Compound	Symmetry	Functional	Remark	Result
monoclinic ThSiC2	P2_1/c, #14	ML-DFT-r2SCAN	without LO-TO splitting	highest optical phonon frequency at Γ 959 cm⁻¹
(001) tetragonal Ga2LiSbSe2 surface	I-4m2, #119	ML-r2SCAN+rVV10	-	valence band maximum below the vacuum level 3.99 eV
(100) orthorhombic As2S3 surface	Pnma, #62	ML-r2SCAN+rVV10	-	valence band maximum below the vacuum level 5.64 eV
monoclinic Ag2V2O7 (silver vanadium oxide)	C2/c, #15	ML-r2SCANh	-	high-frequency dielectric constant 5.38